Bi(0001) on TaN-ended Ta2N(−12−11) (ε-Fe2N structure) | ML-r2SCAN+rVV10 (remark: this method failed a lab check) | work of separation 1.52 J m⁻²
Tl(0001) on HfSi2(111) (C49 structure) | ML-r2SCAN+rVV10 (remark: this method failed a lab check) | work of separation 1.08 J m⁻²
TiAl(101)–Ca-terminated CaSnO3(010) (orthorhombic perovskite structure) interface | ML-r2SCAN+rVV10 (remark: this method failed a lab check) | work of separation 1.44 J m⁻²
Ta(110)–In2O3(01−12) (corundum structure) interface | ML-r2SCAN+rVV10 (remark: this method failed a lab check) | work of separation 3.61 J m⁻²
Ni(111)–IrO2(101) (rutile structure) interface | ML-r2SCAN+rVV10 (remark: this method failed a lab check) | work of separation 3.03 J m⁻²
In(101) on Mo2B(101) (CuAl2 structure) | ML-r2SCAN+rVV10 (remark: this method failed a lab check) | work of separation 2.83 J m⁻²
Ce(111)–TiSi(210) (FeB structure) interface | ML-r2SCAN+rVV10 (remark: this method failed a lab check) | work of separation 2.74 J m⁻²
Ba(110)–TiO2-terminated BaTiO3(001) (cubic perovskite structure) interface | ML-r2SCAN+rVV10 (remark: this method failed a lab check) | work of separation 2.20 J m⁻²
Mg(0001)–Si2N2O(110) (sinoite structure) interface | ML-r2SCAN+rVV10 (remark: this method failed a lab check) | work of separation 1.59 J m⁻²
Ir(111)–VB(101) (CrB structure) interface | ML-r2SCAN+rVV10 (remark: this method failed a lab check) | work of separation 5.01 J m⁻²
Pb(001)–LaPO4(010) (monazite structure) interface | ML-r2SCAN+rVV10 (remark: this method failed a lab check) | work of separation 0.31 J m⁻²
Cu3Au(111)–HfO2(100) (polar orthorhombic hafnia structure) interface | ML-r2SCAN+rVV10 (remark: this method failed a lab check) | work of separation 0.88 J m⁻²
Ag(001)–Si-terminated La2SiO5(010) (X1 oxyorthosilicate structure) interface | ML-r2SCAN+rVV10 (remark: this method failed a lab check) | work of separation 0.67 J m⁻²
Rh(111)–ZnO(11−20) (wurtzite structure) interface | ML-r2SCAN+rVV10 (remark: this method failed a lab check) | work of separation 1.70 J m⁻²
Cr(110) on YOF(0001) (rhombohedral oxyfluoride structure) | ML-r2SCAN+rVV10 (remark: this method failed a lab check) | work of separation 0.63 J m⁻²
Pt(111)–TiAl-terminated Ti3AlC(111) (antiperovskite structure) interface | ML-r2SCAN+rVV10 (remark: this method failed a lab check) | work of separation 6.01 J m⁻²
Ca(111)–MgF2(101) (rutile structure) interface | ML-r2SCAN+rVV10 (remark: this method failed a lab check) | work of separation 0.82 J m⁻²
NiAl(110)–CuAlO2(01−12) (delafossite structure) interface | ML-r2SCAN+rVV10 (remark: this method failed a lab check) | work of separation 1.16 J m⁻²
La(001) on ZnAl2O4(001) (spinel structure) | ML-r2SCAN+rVV10 (remark: this method failed a lab check) | work of separation 1.68 J m⁻²
Tl(0001)–LaAlO3(11−20) (rhombohedral perovskite structure) interface | ML-r2SCAN+rVV10 (remark: this method failed a lab check) | work of separation 0.54 J m⁻²
Ni(001)–ZnTiO3(0001) (ilmenite structure) interface | ML-r2SCAN+rVV10 (remark: this method failed a lab check) | work of separation 1.49 J m⁻²
Be(0001)–Ti-terminated Ti3AlC2(0001) (312 MAX structure) interface | ML-r2SCAN+rVV10 (remark: this method failed a lab check) | work of separation 4.40 J m⁻²
K(110)–V-terminated V2AlC(0001) (211 MAX structure) interface | ML-r2SCAN+rVV10 (remark: this method failed a lab check) | work of separation 1.15 J m⁻²
Pb(111)–SnO2-terminated BaSnO3(001) (cubic perovskite structure) interface | ML-r2SCAN+rVV10 (remark: this method failed a lab check) | work of separation 0.91 J m⁻²
Pd(001)–CaO(110) (rock salt structure) interface | ML-r2SCAN+rVV10 (remark: this method failed a lab check) | work of separation 1.78 J m⁻²
Ag(001)–Ti-terminated TiB2(0001) (aluminium diboride structure) interface | ML-r2SCAN+rVV10 (remark: this method failed a lab check) | work of separation 3.33 J m⁻²
Mo(110)–SrO(001) (rock salt structure) interface | ML-r2SCAN+rVV10 (remark: this method failed a lab check) | work of separation 1.10 J m⁻²
Cu(001)–TiO2(001) (anatase structure) interface | ML-r2SCAN+rVV10 (remark: this method failed a lab check) | work of separation 1.20 J m⁻²
Au(001) on ThO2(110) (fluorite structure) | ML-r2SCAN+rVV10 (remark: this method failed a lab check) | work of separation 0.91 J m⁻²
Cr(110)–Ni2Si(100) (Co2Si structure) interface | ML-r2SCAN+rVV10 (remark: this method failed a lab check) | work of separation 4.06 J m⁻²
Al(111)–Al2SiO5(001) (andalusite structure) interface | ML-r2SCAN+rVV10 (remark: this method failed a lab check) | work of separation 0.90 J m⁻²
Bi(0001)–Ta3N5(110) (pseudobrookite structure) interface | ML-r2SCAN+rVV10 (remark: this method failed a lab check) | work of separation 0.49 J m⁻²